Estimates for ideal, clean interfaces

ML-r2SCAN+rVV10 run on HfN(100) covered by Hf3Te2(001) finished: work of separation = 1 J/m²
ML-r2SCAN+rVV10 run on Pnma Ni2Ge(001) on Cmce FeSi2(010) (remark: this method failed a lab check: work of separation) finished: work of separation = 3.4 J/m²
ML-r2SCAN+rVV10 run on AlTi4N3(0001) covered by BiTi8O7(010) finished: work of separation = 3.4 J/m²
ML-r2SCAN+rVV10 run on I4/mcm CoSn2(100) on P6/mmm TiB2(0001) finished: work of separation = 3.2 J/m²
ML-r2SCAN+rVV10 run on interface between Tl(0001) and polar orthorhombic hafnia-type HfO2(110) (remark: this method failed a lab check: a work of adhesion's change between two substrates) finished: work of separation = 0.8 J/m²
ML-r2SCAN+rVV10 run on NbRu(101) covered by LaMg2(100) finished: work of separation = 2.8 J/m²
ML-r2SCAN+rVV10 run on P63/mmc Ti2AlN(10-10) on Fm-3m TbTe(100) finished: work of separation = 1.1 J/m²
ML-r2SCAN+rVV10 run on SrZnF4(112) covered by Zr5Ge3(0001) (remark: this method failed a lab check: work of separation) finished: work of separation = 1.7 J/m²
ML-r2SCAN+rVV10 run on interface between Fe(110) and BaF2(110) (remark: this method failed a lab check: a work of adhesion's change between two substrates) finished: work of separation = 0.5 J/m²
ML-r2SCAN+rVV10 run on Fm-3m Co2MnSi(111) on C2/m CuAl(10-1) finished: work of separation = 4.1 J/m²
ML-r2SCAN+rVV10 run on AuSn(10-11) covered by Pt2Ge3(100) finished: work of separation = 2.1 J/m²
ML-r2SCAN+rVV10 run on YbHg(111) covered by NbP(101) finished: work of separation = 2.2 J/m²
ML-r2SCAN+rVV10 run on ilmenite-type CaSnO3(10-14) covered by TaN(10-11) (P-6m2) (remark: this method failed a lab check: work of separation) finished: work of separation = 3.1 J/m²
ML-r2SCAN+rVV10 run on Pnma LaFeO3(100) on F-43m AlSb(110) finished: work of separation = 1.2 J/m²
ML-r2SCAN+rVV10 run on Pm-3m BaNbO3(100) on P63/mmc Cr2AlC(10-10) finished: work of separation = 1.8 J/m²
ML-r2SCAN+rVV10 run on Cu2ZnGeTe4(100) covered by BaHfN2(001) finished: work of separation = 0.5 J/m²
ML-r2SCAN+rVV10 run on Cu2HgSiTe4(001) covered by Au(111) (remark: this method failed a lab check: work of separation) finished: work of separation = 1 J/m²
ML-r2SCAN+rVV10 run on CuAl2(110) covered by MgAu(110) finished: work of separation = 2 J/m²
ML-r2SCAN+rVV10 run on interface between Ir(111) and NbSi2(0001) (remark: this method has passed no lab check, and failed one on pairs that react) finished: work of separation = 4.8 J/m²
ML-r2SCAN+rVV10 run on P6/mmm MgB2(0001) on Fd-3m SrPd2(111) finished: work of separation = 3.1 J/m²
ML-r2SCAN+rVV10 run on ZnSe(110) covered by Ti2O3(01-12) (remark: this method failed a lab check: work of separation) finished: work of separation = 0.6 J/m²
ML-r2SCAN+rVV10 run on NaBr(100) covered by Ag2SO4(001) finished: work of separation = 0.5 J/m²
ML-r2SCAN+rVV10 run on monoclinic Ga2O3(100) covered by AcH2(110) (remark: this method failed a lab check: work of separation) finished: work of separation = 1.2 J/m²
ML-r2SCAN+rVV10 run on RbPrSe2(10-14) covered by Mg2Sn(110) finished: work of separation = 0.7 J/m²